Values estimated by a neural network for real and hypothetical materials (not first-principles results).

Q: What does ML-r2SCAN with HSE06 band edges give for a Li-on-In antisite defect (Li$_\text{In}$) in LiMn$_3$In$_5$P$_6$S$_{26}$ [Cmcm] (Δμ at the growth limit of lowest defect ΔH$_f$) (remark: further charges may be stable)?
A: The formation energy with Fermi level in mid gap is 0.53 eV.

Q: What does ML-HSE06 give for Bi$_3$ScO$_6$ [Cmc2$_1$]?
A: The electronic permittivity is 5.33.

Task: estimate the ML-HSE06 result for F at the S position (F$_\text{S}$) in GaS [P6$_3$/mmc] (remark: further charges may be stable).
Answer: transition level above valence band (0/-1) 1.40 eV

Q: What does ML-r2SCAN+rVV10 give for Cs$_2$VSe$_3$ [Cmcm]?
A: The bulk modulus is 21.1 GPa.

Task: estimate the ML-r²SCAN result for a dilute Sb solute in Au [Fm$\bar{3}$m].
Answer: heat of solution from its element 0.60 eV

Task: estimate the ML-r²SCAN result for CsHfZr$_3$As$_2$Te$_4$ [Pm].
Answer: shear modulus 20.8 GPa

Task: estimate the ML-r2SCAN+rVV10 result for Na$_3$NbTe$_4$ [P$\bar{4}$2$_1$c].
Answer: mean electron effective mass 1.15 m_e

Task: estimate the ML-r²SCAN result for Zr$_9$Ga$_2$C$_6$ [C2/m].
Answer: estimated band gap 0.00 eV

Q: What does ML-r2SCAN+rVV10 give for Ag$_5$SnBi$_2$Pd$_4$ [C2/m]?
A: The shear modulus is 24.0 GPa.

Q: What does ML-r²SCAN give for ordered Ba$_{0.5}$Ca$_{3.5}$HfO$_6$ [R$\bar{3}$c]?
A: The mean lattice thermal conductivity with one isotope of each element at 300 K by the Boltzmann equation in r2SCAN is 2.61 W/(m K).

Task: estimate the ML-r2SCAN with hybrid band edges result for SiGe with an a-Ba$_{0.8}$Zr$_{0.2}$O$_{1.2}$ overlayer (remark: a learned potential made the glass; this method failed a lab check).
Answer: electron barrier 1.43 eV

Q: What does ML-r2SCAN+rVV10 give for BaLa$_9$Sb$_8$SeS [Pmmm]?
A: The bulk modulus is 58 GPa.

Q: What does ML-r2SCAN+rVV10 give for Al2(HPO3)3 [P63/m]?
A: The bulk modulus is 39.8 GPa.

Q: What does ML-r2SCAN+rVV10 give for a-Ga$_{40}$Ge$_{17}$Te$_{13}$S$_{30}$ (at.%) (remark: a learned potential made the glass)?
A: The density is 4.50 g/cm³.

Q: What does ML-r²SCAN give for Eu$_2$As$_5$P$_5$O$_{28}$ [R32]?
A: The hole mass is 14.8 m_e.

Q: What does ML-r²SCAN give for Ba2Ru2Si2C [C2/m]?
A: The estimated band gap is 0.00 eV.

Task: estimate the ML-r2SCAN+rVV10 result for a neutral Te vacancy in HoAgTe2 [P-421m] (Te-rich).
Answer: formation energy 2.94 eV

Task: estimate the ML model of a dielectric-dependent hybrid + spin-orbit coupling result for the LaAl$_x$Sc$_{1-x}$O$_3$ (x = 0.75)–NaTa$_x$Sb$_{1-x}$O$_3$ (x = 0.5) heterointerface grown on BaZr$_{0.75}$Sn$_{0.25}$O$_3$(001) (remark: this method failed a lab check).
Answer: electron barrier from the first layer into the second -1.62 eV

Q: What does an ML model of a learned potential give for amorphous Si75Ti16Al9 oxynitride with 26% N?
A: The density is 2.66 g/cm³.

Task: estimate the ML-r²SCAN result for Sr$_3$Si$_8$S$_2$O$_{24}$ [P2$_1$/c].
Answer: hole mass 15.4 m_e

Q: What does ML-r2SCAN+rVV10 give for the (11$\bar{2}$0) face of ordered Mg$_{2.5}$Zn$_{1.5}$InAs$_3$Se [R3m] (from the bulk band edges)?
A: The ionization energy is 4.87 eV.

Task: estimate the ML-r²SCAN result for ordered Hg$_{0.5}$Zn$_{0.5}$Te$_{0.5}$Se$_{0.5}$ [R3m].
Answer: formation energy -0.45 eV/atom

Q: What does ML-HSE06 + spin-orbit coupling give for the InP–Al$_{0.75}$Ga$_{0.25}$As$_{0.5}$Sb$_{0.5}$ heterointerface grown on InP(110) (remark: this method failed a lab check)?
A: The electron barrier from the first layer into the second is 0.66 eV.

Task: estimate the ML-r2SCAN with HSE06 band edges result for Ru at the Ga position (Ru$_\text{Ga}$) in SrGa$_2$Si$_2$O$_8$ [C2/c] (remark: further charges may be stable).
Answer: transition level above valence band (+1/0) 3.16 eV